Machine-learning estimates, not calculations

Formula	Symmetry	System	Method	Remark	Result
θ-Al₂O₃	-	iron replacing aluminum complexed with the oxygen self-interstitial (Fe_Al–Oᵢ)	estimated HSE	shallow levels aren't counted	(+2/+1) CTL below the CBM 6.52 eV
monoclinic ZrO₂	P2₁/c, no. 14	boron replacing zirconium complexed with a zirconium vacancy (B_Zr–V_Zr)	ML-HSE	shallow levels aren't counted	(0/-1) CTL below the CBM 3.96 eV
beta-Si₃N₄	-	silicon on the nitrogen site complexed with tin replacing silicon (Si_N–Sn_Si)	ML-predicted HSE	shallow levels aren't counted	(+3/+2) CTL below the CBM 4.73 eV